# Learned estimates of DFT results for materials that may not exist

We ran ML-r²SCAN+rVV10 on C11H7Cl3N2O (P-1) and found that its CBM effective mass is 5.7 mₑ.
When Li2SnO3 (C2/c, no. 15) is calculated with ML-r²SCAN+rVV10, the CBM effective mass is 0.45 mₑ.
When CaCd(SO4)2 (I-4m2, no. 119) is calculated with ML-DFT-r2SCAN, the CBM effective mass is 0.54 mₑ.
When Rb2SrCl4 (I4/mmm) is calculated with ML-r²SCAN+rVV10, the CBM effective mass is 0.46 mₑ.
When RbYTe2 (R-3m, no. 166) is calculated with ML-r²SCAN+rVV10, the CBM effective mass is 0.50 mₑ.
We ran ML-r²SCAN+rVV10 on ScInTe3 (Ama2) and found that its CBM effective mass is 0.59 mₑ.
When CsNa2In2Ga2I3Cl8 (P21/m) is calculated with ML-r²SCAN+rVV10, the CBM effective mass is 1.20 mₑ.
We ran ML-HSE06 + spin-orbit coupling on Cu2BaSnTe2Se2 (C2) and found that its CBM effective mass is 0.265 mₑ.
When ordered Hg0.0625Zn0.9375O (Cm, no. 8) is calculated with ML-DFT-r2SCAN, the CBM effective mass is 0.190 mₑ.
We ran ML-r²SCAN+rVV10 on C13H14N4O5 (P-1, no. 2) and found that its CBM effective mass is 8.2 mₑ.
When RbBaLiCaF6 (P6322, no. 182) is calculated with ML-DFT-r2SCAN, the CBM effective mass is 0.58 mₑ.
We ran ML-r²SCAN+rVV10 on As13H11N3O3Mg (C2, no. 5) and found that its CBM effective mass is 2.24 mₑ.
When Sr2ZnP2 (Cmc21, no. 36) is calculated with ML-r²SCAN+rVV10, the CBM effective mass is 0.32 mₑ.
We ran ML-r²SCAN+U on Ca8MgFe2Te4O22 (P1, no. 1) and found that its CBM effective mass is 0.69 mₑ.
We ran ML-DFT-r2SCAN on FrLiSeF6 (P312, no. 149) and found that its CBM effective mass is 2.36 mₑ.
We ran ML-r²SCAN+rVV10 on C7H8O9PbS (P1, no. 1) and found that its CBM effective mass is 5.0 mₑ.